Estimates for ideal, clean interfaces

V(110) on Sn-ended orthorhombic perovskite-structured CaSnO₃(010); estimated r²SCAN+rVV10 (remark: this method failed a lab check: a work of adhesion's change between two substrates); work of separation W_sep 4.72 J/m^2
Co(0001) on Ta-ended TaN(0001) (ε-TaN type); estimated r²SCAN+rVV10 (remark: this method has passed no lab check, and failed one on pairs that react); work of separation W_sep 5.69 J/m^2
monoclinic TiS₃(001)/cubic Xe(110) junction; estimated r²SCAN+rVV10; work of separation W_sep 0.15 J/m^2
I4/m Nb5Se4(100) on Fm-3m Pb(100); estimated r²SCAN+rVV10; work of separation W_sep 0.36 J/m^2
C2/m NbSb2(001) on P2/c ScTaO4(110); estimated r²SCAN+rVV10 (remark: this method failed a lab check: work of separation); work of separation W_sep 1.55 J/m^2
La(111) on Ti-ended 312 MAX-structured Ti₃SiC₂(0001); estimated r²SCAN+rVV10 (remark: this method has passed no lab check, and failed one on pairs that react); work of separation W_sep 2.63 J/m^2
L21 Co₂FeAl(100)/orthorhombic YGe(001) junction; estimated r²SCAN+rVV10; work of separation W_sep 3.03 J/m^2
Rh(111) on rock salt-structured NbN(001); estimated r²SCAN+rVV10 (remark: this method has passed no lab check, and failed one on pairs that react); work of separation W_sep 3.73 J/m^2
Pnma TiB(001) on C2/m MnPS3(001); estimated r²SCAN+rVV10 (remark: this method failed a lab check: work of separation); work of separation W_sep 2.22 J/m^2
P-3m1 PtSe2(0001) on Fm-3m Al(100); estimated r²SCAN+rVV10; work of separation W_sep 0.71 J/m^2
tetragonal YB₄(100)/cubic RuAl(111) junction; estimated r²SCAN+rVV10; work of separation W_sep 4.5 J/m^2
rhombohedral BaTiO₃(112̄0)/orthorhombic HfGeTe₄(010) junction; estimated r²SCAN+rVV10; work of separation W_sep 0.39 J/m^2
tetragonal Rb₂CaH₄(001)/cubic BAs(110) junction; estimated r²SCAN+rVV10; work of separation W_sep 0.3 J/m^2
cubic Ir(110)/tetragonal ZrO₂(001) junction; estimated r²SCAN+rVV10 (remark: this method failed a lab check: work of separation); work of separation W_sep 1.84 J/m^2
I4/mmm In(101) on Pm-3m ScRh3(100); estimated r²SCAN+rVV10; work of separation W_sep 3.55 J/m^2
CoAl(110) on Ta-ended TaN(101̄2) (tungsten carbide type); estimated r²SCAN+rVV10 (remark: this method has passed no lab check, and failed one on pairs that react); work of separation W_sep 3.72 J/m^2
cubic Ir(100)/FeB-type ZrGe(110) junction; estimated r²SCAN+rVV10; work of separation W_sep 4.69 J/m^2
cubic MgAg(111)/cubic Li₂Se(110) junction; estimated r²SCAN+rVV10 (remark: this method failed a lab check: work of separation); work of separation W_sep 0.8 J/m^2
Pm-3m SrZrO3(110) on Pnnm FeSe2(101); estimated r²SCAN+rVV10; work of separation W_sep 0.72 J/m^2
L12 NbIr₃(100)/orthorhombic SrNbO₃(101) junction; estimated r²SCAN+rVV10; work of separation W_sep 4.01 J/m^2
P63mc CdS(10-10) on R-3m BaGeF6(11-20); estimated r²SCAN+rVV10; work of separation W_sep 0.31 J/m^2
tetragonal BiOBr(001)/trigonal SrZn₂P₂(101̄1) junction; estimated r²SCAN+rVV10; work of separation W_sep 0.45 J/m^2
Ce(001) on Al-ended 211 MAX-structured V₂AlC(0001); estimated r²SCAN+rVV10 (remark: this method has passed no lab check, and failed one on pairs that react); work of separation W_sep 2.6 J/m^2
Ba(110) on TaN-ended TaN(101̄1) (tungsten carbide type); estimated r²SCAN+rVV10 (remark: this method has passed no lab check, and failed one on pairs that react); work of separation W_sep 2.14 J/m^2